Estimates, from a fitted model

Columns: ML-estimated thermal conductivity κ [W/(m K)]; ML-estimated volume per atom [Å³/atom]
Mo4SrP2O16: 2.93 13.25
zirconium palladium selenide (ZrPdSe4): 4.72 22.6
barium indium arsenide (Ba3In2As4): 1.09 31.3
PbBiMnS3F: 0.77 21.9
sodium magnesium chloride (NaMgCl3): 1.65 22.2
BeGeAs2: 37.1 19.59
cesium lithium phosphide (CsLi2P): 2.20 25.1
RbNa5Te3: 1.59 33.9
Ag3NbS3.77Se0.23: 0.76 24.9
Sc0.98Yb0.02BO3: 20.5 10.08
HgLi2I2Cl2: 0.52 29.1
cerium lithium iridium oxide (Ce2LiIrO6) (P21/c): 2.93 12.05
Sr2V6Te2O21: 1.50 14.41
InGeIr3: 7.3 15.49
ScSCl: 5.2 23.2
SrSiP2: 5.6 22.7
strontium gallium arsenide (SrGa2As2): 4.14 24.1
palladium osmium phosphide (PdOs4P12) (Im-3): 12.8 15.03
BiPdSeCl2 (Cmcm): 0.82 23.9
copper rubidium telluride (CuRbTe2): 6.8 31.4
indium tin sulfide (In2SnS5): 1.62 22.3
barium strontium fluoride (Ba0.95Sr0.05F2): 4.46 19.64
manganese iron cobalt phosphide (Mn2Fe0.7Co1.3P2): 4.45 11.66
Sc0.48Yb1.52Si2O7: 3.87 12.27
MoN4O12F2: 1.47 13.36
Pr-Mn-Bi compound Pr4Mn2Bi5: 1.38 29.9
Ga5Sc3SiO14: 3.39 11.02
GeFBaBiSe3: 0.54 27.2
Sc2SO6 (P321): 6.2 11.88
Sr5Sn1.9Ge0.1P6: 1.38 27.0
Cu-Mg compound CuMg (F-43m): 199 15.62
europium magnesium oxide (EuMg2O2): 3.56 15.07